Surrogate-model predictions

surrogate r²SCAN+rVV10 predicts that a NaInS<sub>2</sub> (10-14) [R-3m]/K<sub>2</sub>Te (110) [Fm-3m] junction has an ideal work of separation of 0.43 J m-2. surrogate r²SCAN+rVV10 gives a LiZn (100) [Fd-3m]/BaAg<sub>2</sub> (121) [Imma] junction an ideal work of separation of 1.31 J m-2. surrogate r²SCAN+rVV10 gives a RuO<sub>2</sub> (100) [P4<sub>2</sub>/mnm]/NbN (100) [Fm-3m] junction an ideal work of separation of 3.15 J m-2. surrogate r²SCAN+rVV10 predicts that a Ba<sub>2</sub>Nb<sub>5</sub>O<sub>9</sub> (001) [P4/mmm]/VN (100) [Fm-3m] junction has an ideal work of separation of 2.06 J m-2. surrogate r²SCAN+rVV10 predicts that a Pd<sub>2</sub>Si (0001) [P-62m]/Ge<sub>2</sub>Sb<sub>2</sub>Te<sub>5</sub> (0001) [P-3m1] junction (remark: this method failed a lab check: work of separation) has an ideal work of separation of 1.04 J m-2. surrogate r²SCAN+rVV10 predicts that a GdNbO<sub>4</sub> (010) [C2/c]/Rb<sub>2</sub>HgO<sub>2</sub> (110) [I4/mmm] junction has an ideal work of separation of 0.64 J m-2. surrogate r²SCAN+rVV10 predicts that the interface between Pd (111) and N-terminated tungsten carbide-structured TaN (0001) (remark: this method has passed no lab check, and failed one on pairs that react) has an ideal work of separation of 2.51 J m-2. surrogate r²SCAN+rVV10 predicts that a Sc<sub>3</sub>InN (100) [Pm-3m]/Nb<sub>5</sub>Si<sub>3</sub> (100) [I4/mcm] junction has an ideal work of separation of 3.02 J m-2.